Machine-learning estimates, not calculations

| formula | space group | case | theory | remark | result |
|---|---|---|---|---|---|
| cubic Y2O3 | Ia-3 | Ag on Y's site next to Sr on Y's site | surrogate HSE06 | shallow levels aren't counted | location of ε(-1/-2) above the valence band edge 1.66 eV |
| β-Ga2O3 | - | Ca_Ga-Sn_Ga pair | ML-estimated HSE06 | shallow levels aren't counted | +1/0 charge-state transition energy above the VBM 0.48 eV |
| monoclinic HfO2 | P21/c | Sc at a Hf site beside a N atom occupying an O site | surrogate HSE06 | shallow levels aren't counted | thermodynamic +3/+2 level above the valence band 1.5 eV |
| wurtzite AlN | - | 1NN complex of S on the N sublattice with one Sn atom in place of a host Al atom | ML-estimated HSE06 | shallow levels aren't counted | ε(+2/0) referenced to the valence band edge 3.56 eV |